Machine-learning estimates, not calculations

{"compound": "YMg (111) (Pm-3m) deposited on PtGe2 (101) (Pnnm)", "method": "ML-r2SCAN+rVV10", "work of separation [J/m²]": 3.03}
{"compound": "La2O3 (01-11) (P-3m1) deposited on HfZrO4 (001) (P-1) [baddeleyite (001)]", "method": "ML-r2SCAN+rVV10", "work of separation [J/m²]": 1.95}
{"compound": "Im-3m Fe(110) on R-3m RbTbS2(10-14)", "method": "ML-r2SCAN+rVV10", "remark": "this method failed a lab check: work of separation", "work of separation [J/m²]": 1.57}
{"compound": "MoGe2 (101) (Pnma) deposited on RbBr (100) (Fm-3m)", "method": "ML-r2SCAN+rVV10", "remark": "this method failed a lab check: work of separation", "work of separation [J/m²]": 0.51}
{"compound": "Zn (0001) (P6_3/mmc) deposited on AlP (111)A (F-43m)", "method": "ML-r2SCAN+rVV10", "remark": "this method failed a lab check: work of separation", "work of separation [J/m²]": 1.17}
{"compound": "MgCu2 (100) (Fd-3m) deposited on Ta (100) (Im-3m)", "method": "ML-r2SCAN+rVV10", "work of separation [J/m²]": 3.46}
{"compound": "Na(110) on SiO2(100) (rutile structure)", "method": "ML-r2SCAN+rVV10", "remark": "this method failed a lab check: a work of adhesion's change between two substrates", "work of separation [J/m²]": 0.73}
{"compound": "Co (0001) (P6_3/mmc) deposited on Co2AlSi2 (0001) (P-3m1)", "method": "ML-r2SCAN+rVV10", "work of separation [J/m²]": 3.73}
{"compound": "Th2N2Te (101) (I4/mmm) deposited on BaTe2 (112) (I4/mcm)", "method": "ML-r2SCAN+rVV10", "work of separation [J/m²]": 0.83}
{"compound": "P63/mmc TlInS2(0001) on P63/mmc InSe(0001)", "method": "ML-r2SCAN+rVV10", "work of separation [J/m²]": 0.22}
{"compound": "BaMoO3 (111) (Pm-3m) deposited on SrTl (110) (Pm-3m)", "method": "ML-r2SCAN+rVV10", "work of separation [J/m²]": 1.5}
{"compound": "Ti3Al (10-10) (P6_3/mmc) deposited on Co (110) (Fm-3m)", "method": "ML-r2SCAN+rVV10", "work of separation [J/m²]": 4.71}
{"compound": "Cmcm ZrSi2(001) on F-43m BN(110)", "method": "ML-r2SCAN+rVV10", "remark": "this method failed a lab check: work of separation", "work of separation [J/m²]": 1.28}
{"compound": "ZrS (001) (P4/nmm) deposited on Pt2Ge3 (201) (Pnma)", "method": "ML-r2SCAN+rVV10", "work of separation [J/m²]": 0.89}
{"compound": "CuAu(101) on BaF2(111) (fluorite structure)", "method": "ML-r2SCAN+rVV10", "remark": "this method failed a lab check: a work of adhesion's change between two substrates", "work of separation [J/m²]": 0.47}
{"compound": "Rh (001)/Ni2B (101)", "method": "ML-r2SCAN+rVV10", "remark": "this method has passed no lab check, and failed one on pairs that react", "work of separation [J/m²]": 4.61}
{"compound": "TiTe2 (0001) (P-3m1) deposited on PdSi (101) (Pnma)", "method": "ML-r2SCAN+rVV10", "work of separation [J/m²]": 0.88}
{"compound": "Ho2O2Se (0001) (P-3m1) deposited on BaTiO3 (100) (P4mm)", "method": "ML-r2SCAN+rVV10", "work of separation [J/m²]": 1.61}
{"compound": "Sc3InN (100) (Pm-3m) deposited on VTc (110) (Pm-3m)", "method": "ML-r2SCAN+rVV10", "work of separation [J/m²]": 3.64}
{"compound": "Pt (111) (Fm-3m) deposited on ScPt (111) (Pm-3m)", "method": "ML-r2SCAN+rVV10", "work of separation [J/m²]": 4.02}
{"compound": "Ni3P (110) (I-4) deposited on Li2Te (111) (Fm-3m)", "method": "ML-r2SCAN+rVV10", "remark": "this method failed a lab check: work of separation", "work of separation [J/m²]": 0.98}
{"compound": "Nb (111) (Im-3m) deposited on Ga2AsP (001) (P-4m2) [zincblende (100)]", "method": "ML-r2SCAN+rVV10", "remark": "this method failed a lab check: work of separation", "work of separation [J/m²]": 3.69}
{"compound": "Na (100) (Im-3m) deposited on RbLuSe2 (0001) (R-3m)", "method": "ML-r2SCAN+rVV10", "remark": "this method failed a lab check: work of separation", "work of separation [J/m²]": 0.47}
{"compound": "La2GeI2 (0001) (R-3m) deposited on GaP (110) (F-43m)", "method": "ML-r2SCAN+rVV10", "work of separation [J/m²]": 0.2}